# Properties predicted by machine learning for materials that may not exist (not first-principles results)

Q: What does ML-r2SCAN give for monoclinic CaLaGa3O7 (P2_1, #4)?
A: The effective mass of electrons is 0.43 mₑ.

Task: estimate the ML model of the study of adsorption in HSE06 (starting from r2SCAN's structures) result for the (31-1) facet of monoclinic lanthanum nickel carbide (Cc, #9).
Answer: HSE06 adsorption energy of H -0.82 eV

Q: What does ML-r2SCAN+rVV10 with HSE06 band edges give for R3m NiS(10-11) on R-3m SrCN2(01-12), fit 2 (remark: this method failed a lab check)?
A: The Schottky barrier to the conduction band is 2.99 eV.

Task: estimate the ML-r2SCAN+rVV10 result for the rutile-structured TiO2(110)–CoAl(110) interface (remark: this method failed a lab check).
Answer: work of separation (WoS) 1.44 J/m²

Task: estimate the ML-r2SCAN+rVV10 result for cubic ZrO2(110) deposited on cubic NbO(100) (remark: this method failed a lab check).
Answer: work of interfacial separation 2.80 J/m²

Task: estimate the ML-r2SCAN+rVV10 with HSE06 band edges result for the LaGaO3(120)–W(110) interface.
Answer: Schottky barrier to the conduction band 1.99 eV

Q: What does ML-r2SCAN on a learned potential's paths give for Ca diffusion via vacancies in orthorhombic Ca2Lu2O7 (Imma, #74) (ion charge: 2, path: the easiest)?
A: The diffusion barrier is 1.39 eV.

Task: estimate the ML model of the study of a defect (r2SCAN, against HSE06's band edges) result for Cl_{i} in triclinic Al2SiO5 (P-1, #2) (remark: further charges may be stable).
Answer: ΔH_f of the defect at E_F = E_VBM + E_g/2 in its most favorable growth limit 8.17 eV

Task: estimate the ML-r2SCAN result for amorphous La77Si19Ti4 oxynitride with 21% N (remark: a learned potential made the glass).
Answer: predicted band gap including tail states 2.91 eV

Task: estimate the ML-r2SCAN result for S in dilute solid solution in beta-tungsten.
Answer: heat of solution ΔH_sol from the pure element 2.31 eV

Q: What does ML-r2SCAN with HSE06 band edges give for Mg on Y's site in Y2O3 (C2/m) (remark: further charges may be stable)?
A: The acceptor ionization energy (0/-1) is 0.97 eV.

Task: estimate the ML-HSE06 result for monoclinic CoInGa2O6 (C2/c, #15).
Answer: optical dielectric constant 4.22

Q: What does ML-HSE06 give for cubic Na4(SO4)Te (P2_13, #198)?
A: The predicted energy gap is 3.91 eV.

Q: What does ML-r2SCAN give for La5IrSi2 (Pnma)?
A: The elastic shear modulus is 21.6 GPa.

Task: estimate the ML-r2SCAN with HSE06 band edges result for Cl on O's site in AgFeO2 (R-3m) (remark: further charges may be stable).
Answer: acceptor ionization energy (0/-1) 2.21 eV

Q: What does ML-r2SCAN+rVV10 give for an As(01-12) contact to single-layer BiOBr?
A: The unrelaxed work of adhesion is 0.27 J/m².